Estimates, from a fitted model

Columns: ML-estimated forbidden gap [eV]; ML-estimated average volume per atom [Å³]
CsNb2PO10 | 3.33 16.04
LiInFe12Te9Se5 | 0.54 21.8
NiGeIrS4 | 1.09 16.75
Cs2As2WO9 | 3.55 17.82
Mg3Sb1.6Bi0.4 | 0.42 26.5
NaHoIn4Se8 (space group Fddd) | 1.74 26.6
Rb2Cd5Sb4 (space group Cmcm) | 0.43 31.4
SMgCo | 0.62 15.13
In0.64Ga0.36P (indium gallium phosphide) | 1.78 23.5
BaMg2As2 (barium magnesium arsenide) | 1.55 26.9
Tl11In2Sb3S13 | 1.84 26.9
BaMgBi0.85Nb0.15F | 0.60 25.9
Si6Sb | 0.81 21.5
Cs7Pt3IO2F20 | 2.72 19.04
Ba3Y2Ag16S14 (barium yttrium silver sulfide) | 1.54 21.9
Y2FeSe4 (yttrium iron selenide) | 1.22 25.5
NaTl(SCl4)2 | 2.99 26.8
Co0.01CuNi0.99C4N4 | 2.65 16.45
Gd1.38Sc0.62Se3 | 1.04 24.5
GaCrTeS6 | 1.48 22.7
ZnBi2O4 | 2.55 15.52
Ca2ZnCl2O2 (space group I4/mmm, tetragonal) | 4.16 16.46
BeGeAg2S4 | 2.89 19.56
Cs2PbBr3Cl3 | 2.47 34.1
P2S | 2.21 23.5
MnC2(ON)2 | 4.59 13.02
GaCoH2 | 1.30 8.00
HfAg1.8Li0.2S3 (hafnium silver lithium sulfide) | 1.78 20.2
Cu1.22Tl0.7Zn0.98Ge0.18Si0.85Se4 | 1.89 23.4
TmBeAgSe3 (thulium beryllium silver selenide) | 2.08 21.4
Hg0.97Pb0.03Br | 2.59 30.4
As0.51P0.49 (space group Cmce, orthorhombic) | 0.17 20.8